Machine-learning estimates, not calculations

Fd-3m YIr2(110) on Fm-3m PtIn2(110) was studied in surrogate r²SCAN+rVV10, where its ideal work of separation equals 2.98 J/m². Within surrogate r²SCAN+rVV10, YGe3(021) deposited on Ag3Sn(100) is found to have an ideal work of separation of 1.47 J/m². Within surrogate r²SCAN+rVV10, Pm-3m SmRh(110) on Pm-3m LaCd(100) is found to have an ideal work of separation of 2.25 J/m². Within surrogate r²SCAN+rVV10, P63/mcm Ta5N6(0001) on P63/mmc Ti2AlC(0001) is found to have an ideal work of separation of 2.63 J/m². Within surrogate r²SCAN+rVV10, NdS(100) deposited on Cs2SnCl6(110) (remark: this method failed a lab check: work of separation) is found to have an ideal work of separation of 0.77 J/m². Within surrogate r²SCAN+rVV10, BaAg2(011) deposited on Au(110) is found to have an ideal work of separation of 2.01 J/m². Within surrogate r²SCAN+rVV10, MgAu(111) deposited on Cu2HgSiSe4(010) (remark: this method failed a lab check: work of separation) is found to have an ideal work of separation of 0.88 J/m². Si2N2O(110) with a V(110) overlayer was studied in surrogate r²SCAN+rVV10 (remark: this method failed its lab check), where its ideal work of separation equals 2.82 J/m². Within surrogate r²SCAN+rVV10, NiSb(10-10) deposited on NaBr(100) (remark: this method failed a lab check: work of separation) is found to have an ideal work of separation of 0.22 J/m². Pm-3m BaZrO3(100) on Pa-3 PtAs2(100) was studied in surrogate r²SCAN+rVV10, where its ideal work of separation equals 0.96 J/m². Within surrogate r²SCAN+rVV10, NiAs(10-11) deposited on Th2N2Te(101) (remark: this method failed a lab check: work of separation) is found to have an ideal work of separation of 1.49 J/m². Within surrogate r²SCAN+rVV10, YPt3(100) deposited on SrTl(100) is found to have an ideal work of separation of 3.25 J/m².